Lu3ScV2Cu3O14 (Pm), (001) surface, from the bulk band edges by ML-DFT-r2SCAN → ionization potential 6.7 eV
orthorhombic MgCsBr3(001) (Pnma), from the bulk band edges by ML-r2SCAN+rVV10 → ionization potential 6.8 eV
orthorhombic AgAsS(100) (Pnma), from the bulk band edges by ML-DFT-r2SCAN → ionization potential 4.6 eV
monoclinic Lu2(HPO3)3·H2O(100) (C2/c), from the bulk band edges by ML-DFT-r2SCAN → ionization potential 7.8 eV
tetragonal Be13C5N2(111) (P4/mmm), from the bulk band edges by ML-DFT-HSE06 → ionization potential 3.9 eV
Ba2ZnSi2OS6 (P-421m), (100) surface, from the bulk band edges by ML-DFT-HSE06 → ionization potential 6.9 eV
tetragonal Ca10Se19(210) (P4_2/n), from the bulk band edges by ML-DFT-HSE06 → ionization potential 5.1 eV
tetragonal NbGdNaCsO5(001) (P4/nmm), from the bulk band edges by ML-DFT-r2SCAN → ionization potential 3.4 eV
orthorhombic PtBaO3(111) (Cmcm), from the bulk band edges by ML-DFT-HSE06 → ionization potential 5.0 eV
ScAlSb2 (I-42d), (116) surface, from the bulk band edges by ML-r2SCAN+rVV10 → ionization potential 5.0 eV
cubic AlAs(100) (F-43m), from the bulk band edges by ML-DFT-HSE06 → ionization potential 5.8 eV
tetragonal PrLaSr3O5F2(001) (I4/mmm), from the bulk band edges by ML-DFT-r2SCAN (remark: 4f levels left out) → ionization potential 4.0 eV
triclinic Li2PdP2O8(010) (P-1), from the bulk band edges by ML-DFT-HSE06 → ionization potential 8.6 eV
tetragonal SnMgS2(110) (I-42d), from the bulk band edges by ML-DFT-r2SCAN → ionization potential 5.2 eV
monoclinic Ga5CuS8(110) (C2), from the bulk band edges by ML-r2SCAN+rVV10 → ionization potential 5.7 eV
monoclinic Ti3N4(100) (C2/m), from the bulk band edges by ML-DFT-HSE06 → ionization potential 5.5 eV
tetragonal Hf3Ba4O10(001) (I4/mmm), from the bulk band edges by ML-DFT-HSE06 → ionization potential 4.7 eV
BaCuScS3 (Cmcm), (011) surface, from the bulk band edges by ML-r2SCAN+rVV10 → ionization potential 5.2 eV
NaFeO2 (R-3m), (10-11) surface, from the bulk band edges by ML-r2SCAN+U → ionization potential 4.1 eV
Ca2YS3F (P4/nmm), (001) surface, from the bulk band edges by ML-DFT-HSE06 → ionization potential 5.9 eV
NaGa3Te5 (R32), (0001) surface, from the bulk band edges by ML-DFT-HSE06 → ionization potential 4.7 eV
monoclinic AlMgPO(011) (P2), from the bulk band edges by ML-DFT-HSE06 → ionization potential 5.4 eV
tetragonal Sn3BeCa2O9(110) (P4mm), from the bulk band edges by ML-DFT-r2SCAN → ionization potential 7.0 eV
orthorhombic Al2MgSiC3(021) (Pmmn), from the bulk band edges by ML-DFT-HSE06 → ionization potential 4.3 eV